Machine-learning estimates, not calculations

Calculations on Y on Be's site next to interstitial H in wurtzite BeO in P63mc with ML-estimated DFT-HSE06 yield an association energy for Y_Be• + H_i′ -> (Y_Be-H_i)× (> 0 is attractive) of 1.65 eV. Calculations on the Zr_O-Li_Zr associate in ordered Hf0.5Zr0.5O2 in Pc (alloy in an ordered configuration) with surrogate DFT-HSE06 yield an association energy for Li_Zr′ + Zr_O•••••• -> (Li_Zr-Zr_O)••••• (> 0 is attractive) of 4.73 eV. Calculations on the Cu_i-C_W associate in 2H-tungsten disulphide in P63/mmc with ML-DFT-HSE06 yield an association energy for C_W′′ + Cu_i• -> (C_W-Cu_i)′ (> 0 is attractive) of 2.04 eV. Calculations on the Sb_Si-Cl_C associate in 4H-carborundum with ML-estimated DFT-HSE06 yield an association energy for neutral pair from neutral constituents (> 0 is attractive) of 1.42 eV. With ML-predicted DFT-HSE06, we obtain for the Se_N-La_Al associate in aluminium nitride an association energy for neutral pair from neutral constituents (> 0 is attractive) of 0.36 eV. Calculations on the Si_Sn-Al_Sn associate in cassiterite (stannic oxide) with estimated DFT-HSE06 yield an association energy for Al_Sn• + Si_Sn• -> (Al_Sn-Si_Sn)•• (> 0 is attractive) of 0.4 eV. With ML-predicted DFT-HSE06, we obtain for the Li_i-Ni_Ga associate in beta-gallia in C2/m an association energy for Ni_Ga• + Li_i• -> (Ni_Ga-Li_i)•• (> 0 is attractive) of -0.25 eV. With ML-estimated DFT-HSE06, we obtain for the Co_i-N_C associate in cubic diamond (carbon) an association energy for neutral pair from neutral constituents (> 0 is attractive) of 2.88 eV.